formula; space group; method; bulk modulus [GPa]
rhombohedral Ni₃FeO₄; R-3c; ML-r²SCAN+U; 203